We used a machine-learned model to estimate what the named method would give for every value below; these are not calculations or measurements. Some random noise has been added.

For a complex of the F_i defect and the W_i defect at nearest-neighbour separation in Ge, estimated HSE06 gives the complex binding energy (sum of the two neutral formation energies minus that of the neutral pair) as about 1.1 eV.
Q: What is the estimated HSE06 interstitial trapping energy (energy before capture minus energy after, neutral charge states throughout) for the complex formed when an extra Ta atom between lattice sites joins the dopant-decorated vacancy C2V in Ge? A: about 5.6 eV.
In estimated HSE06, the binding energy (separated minus paired, all defects neutral) associated with the 1NN complex of Sn on a host lattice site with the B interstitial in Ge is 0.4 eV.
Here the pair dissociation energy (energy needed to split the neutral pair into isolated neutral defects) for the 1NN complex of substitutional Be on the Si site with the W_i defect in SiGe, ordered as zinc blende (the real alloy is random) is given by estimated HSE06 as about 2.0 eV.
The binding energy (energy released when two neutral defects form a neutral pair) for a substitutional O atom adjacent to an interstitial Zn atom in silicon, according to estimated HSE06, is 2.6 eV.
In estimated HSE06, the defect binding energy (pair and separate parts all uncharged, positive means bound) associated with a pair of adjacent defects in SiGe, ordered as zinc blende (the real alloy is random) comprising a single Au atom replacing Si and Sr occupying one Si site is 0.9 eV.
The predicted association energy (energy released on pairing, with all species neutral) for a defect pair in Ge (Fd-3m) with the N-on-Ge substitution next to the Fe_Ge substitutional defect, using estimated HSE06, is about 1.7 eV.
For interstitial Mo and an extra O atom between lattice sites on neighbouring sites in Si (Fd-3m), the pair binding energy (energy of the isolated neutral defects minus that of the neutral pair) at the estimated HSE06 level of theory is about 0.7 eV.
The pairwise binding energy that estimated HSE06 assigns to interstitial Ag with a single O interstitial as its nearest neighbour in Si (remark: all defects neutral) is about 0.1 eV.
According to estimated HSE06, the binding energy of the added interstitial for a vacancy decorated with three Bi on adjacent substitutional sites in Ge (Fd-3m) after capturing C at an interstitial site (remark: all defects neutral) equals 1.40 eV.
Estimated HSE06 pair binding strength (energy by which the neutral pair lies below its separate neutral constituents) for the Re-on-Ge substitution and N at an interstitial site in adjacent positions in the Ge lattice: 2.2 eV.
